Predictions of a model fitted to DFT for materials that may not exist:

- CuAl2 in contact with GaN(10-10): ML-r²SCAN with HSE06 band edges (remark: this method failed a lab check) electron Schottky barrier 0.8 eV
- non-crystalline Ga–In–Se (31 at.% Ga, 31 at.% In and 38 at.% Se): ML-r²SCAN with HSE06's shift (remark: a learned potential made the glass; this method failed a lab check) predicted optical band gap (Tauc) 0.7 eV
- cubic bismuth [Fm-3m, no. 225], single zirconium impurity atom: ML-DFT (r2SCAN) solution energy E_sol (elemental solute reference) 0.2 eV
- cubic Ca4V18Ga3Ge3Ir3 [Pm-3, no. 200]: ML-DFT (r2SCAN) ħω_p 1.8 eV
- cubic CuNi3Si8 [Pm-3m, no. 221], interstitial Si diffusion, path: the easiest: ML-r²SCAN on a learned potential's paths diffusion barrier 1.0 eV
- monoclinic In5As3Se3 [Pc, no. 7], (010) surface: ML-r²SCAN+rVV10 E_vac − E_VBM 5.5 eV
- monoclinic rubidium disilicate [C2/c, no. 15]: ML-r²SCAN, quasi-harmonic to first order r²SCAN orientation-averaged coefficient of linear thermal expansion at room temperature 18 ppm/°C
- CoAl(110) in contact with YAlO3(010) (orthorhombic perovskite type): ML-r²SCAN+rVV10 (remark: this method failed a lab check) interfacial work of separation 2.2 J m-2
- La3Ir4Sn2 [C2/m]: ML-DFT (r2SCAN) predicted VBM–CBM gap 0.0 eV
- amorphous Fe51Co31La14Ga4: ML-DFT (r2SCAN) (remark: a learned potential made the glass) formation energy relative to the pure elements 0.1 eV/atom
- Zn0.6875Cd0.3125Se/ZnSe0.75Te0.25 on GaAs(001): ML-HSE06+SOC (remark: this method failed a lab check) valence band lineup (Zn0.6875Cd0.3125Se measured from ZnSe0.75Te0.25) -0.4 eV
- trigonal TbMg2Ge2 [P-3m1, no. 164], (10-11) surface: ML-r²SCAN+rVV10 E_vac − EF 3.6 eV
- orthorhombic CaAg2P4 [Fddd, no. 70]: ML-DFT (r2SCAN) ΔHf -0.4 eV/atom
- amorphous Sn83Hf9Si8 oxide: ML-r²SCAN+rVV10 (remark: a learned potential made the glass) formation energy relative to the pure elements -2.0 eV/atom
- orthorhombic NaLiCrSeF12 [P2_12_12_1, no. 19]: ML-r²SCAN+U hole effective mass mp* 31 m0
- tetragonal Zr3S [P4/nmm, no. 129], (100) surface: ML-DFT-PBEsol surface energy σ 1.6 J m-2
- orthorhombic LaPtCuGa5 [Imm2, no. 44]: ML-DFT (r2SCAN) ΔHf -0.6 eV/atom
- monoclinic Ba4UN4 [C2/m, no. 12], neutral N vacancy (V_{N}), N-rich: ML-DFT (r2SCAN) defect formation enthalpy ΔHf 2.5 eV
- orthorhombic MnCo3Ni4Ge4 [Pnnm, no. 58]: ML-hybrid DFT (HSE06) predicted VBM–CBM gap 0.0 eV
- P4/nmm BiOI(001) on Fd-3m Mg2GeO4(110): ML-r²SCAN+rVV10 with HSE06 band edges valence band lineup (BiOI measured from Mg2GeO4) 1.2 eV
- zinc-blende aluminum nitride, Ti substitutional on Al (Ti_{Al}): ML-hybrid DFT (HSE06) (remark: further charges may be stable) E(+1/0) - E_VBM 3.6 eV
- interface of PbHf0.25Ge0.75O3 with SrSnO3, strained to LaAlO3 (001): an ML model of a dielectric-dependent hybrid+SOC (remark: this method failed a lab check) conduction band lineup (SrSnO3 measured from PbHf0.25Ge0.75O3) 0.2 eV
- tetragonal PrW2Ge2 [I4/mmm, no. 139], (103) surface: ML-DFT (r2SCAN) E_vac − EF 4.0 eV
- orthorhombic Ba2MgPd4Ge4 [Cmcm, no. 63], interstitial Ge diffusion, path: the easiest: ML-r²SCAN on a learned potential's paths diffusion barrier 0.5 eV
- orthorhombic LaMgCo2Si12Ir2 [Amm2, no. 38]: ML-DFT (r2SCAN) predicted VBM–CBM gap 0.0 eV
- IrO2(110) contact to single-layer Bi2Te3: ML-r²SCAN+rVV10 unrelaxed work of adhesion 1.4 J m-2
- NiSi2 on CdZnTe2(001): ML-DFT (r2SCAN) interfacial energy 1.0 J m-2
- Ta [Im-3m], dilute Si solute: ML-DFT (r2SCAN) solution energy E_sol (elemental solute reference) -0.7 eV
- TaSn2 in contact with diamond(100): ML-r²SCAN with HSE06 band edges (remark: this method failed a lab check) electron Schottky barrier 4.1 eV
- Mo in contact with AlGaN2(0001): ML-r²SCAN with HSE06 band edges (remark: this method failed a lab check) electron Schottky barrier 1.6 eV
- rhombohedral NiZn3S8 [R-3m, no. 166]: ML-hybrid DFT (HSE06) predicted VBM–CBM gap 0.0 eV
- hexagonal Hf2Ga2S [P-6m2, no. 187]: ML-DFT (r2SCAN) shear elastic modulus 62 GPa